Output of a DFT surrogate for materials that may not exist (not first-principles results).

## amorphous Hf68B27Al5 oxide
ML-r2SCAN+rVV10 results
remark: a learned potential made the glass
Young's modulus E: 128 GPa

## Hf2TiNi6O12 in I-42d, #122
ML-r2SCAN+rVV10 results
m_e*: 3.5 m_e

## Ru3Ga (221) surface in C2, #5
ML-r²SCAN results
r2SCAN-calculated adsorption energy E_ads for H2O: -0.56 eV

## CaMgC2O6(10-14)/Te2O5(100)
ML-r2SCAN+rVV10 with HSE06 band edges results
VBM of CaMgC2O6 relative to Te2O5: 0.29 eV

## bilayer AlS (group 194)
ML-r2SCAN+rVV10 results
remark: this method failed a lab check
work of adhesion (W_ad): 0.225 J/m^2

## ScNbO4 in C2/c
ML-r²SCAN results
bulk elastic modulus: 166 GPa

## lanthanum orthotellurate in P212121, #19
ML-r²SCAN results
remark: without LO-TO splitting
highest Γ-point phonon frequency: 725 1/cm

## LaWO4Cl in P21/c, #14, O vacancy (V_O), in the growth that favours it most
ML-r2SCAN with HSE06 band edges results
remark: further charges may be stable
formation energy with the Fermi level at midgap: 1.05 eV

## ReCrF6 (012) surface in P-1, #2
ML-r²SCAN results
E_surf: 0.77 J/m^2

## ZrCu5/Ge(110)
ML-r²SCAN results
energy per unit interface area: 0.48 J/m^2

## In2Nb6P3S6 (10-10) surface in P-62m, #189
ML-r²SCAN results
E_surf: 0.96 J/m^2

## Mg2SnSe4 in Pnma, #62
ML-r²SCAN results
average lattice thermal conductivity κ_L at 300 K without isotope scattering (Boltzmann transport equation, r2SCAN): 1.94 W m⁻¹ K⁻¹

## gold diantimonide in Pnnm, #58
ML-r²SCAN results
average linear thermal expansion coefficient at 300 K: 12.8 ppm/K

## Ni2Si(100)/t-ZrO2(001) junction
ML-r2SCAN+rVV10 results
remark: this method failed a lab check
ideal work of separation (W_sep): 1.58 J/m^2

## monolayer PtS2 on TaC(100)
ML-r2SCAN+rVV10 results
work of adhesion W_adh for rigid separation: 1.27 J/m^2

## K2HgTiTe4 in I-42m, #121
ML-r2SCAN+rVV10 results
m_e*: 0.91 m_e

## CuGaSe2(110)/CoAl(110) junction
ML-r2SCAN+rVV10 results
remark: this method failed a lab check
ideal work of separation (W_sep): 1.88 J/m^2

## Sc6In2N in P4/mmm
ML-r²SCAN results
bulk elastic modulus: 85 GPa

## Sn4H4O2P2 in P-1, #2
ML-HSE results
predicted energy gap: 1.20 eV

## a-Si0.87Al0.13OxNy (N/(N+O) = 0.23)
an ML model of a learned potential results
mass density (ρ): 2.50 g cm⁻³

## Ag2In2SeS3 in C2, #5, F dopant on a Se site (F_Se)
ML-HSE results
remark: further charges may be stable
trap level E_t − E_v (+1/0): 1.36 eV

## Ba2CdIrO6 in Fm-3m, #225, Ir vacancy (V_Ir)
ML-r2SCAN with HSE06 band edges results
remark: further charges may be stable
trap level E_t − E_v (0/-1): 1.31 eV

## TaGa2 in P-3m1, #164, Ga–Ta antisite pair, charge: 0
ML-r²SCAN results
energy cost of swapping two nearby atoms: 1.87 eV

## elemental iron (111) surface in Fm-3m, #225
ML-RPBE results
H adsorption energy (RPBE): -0.60 eV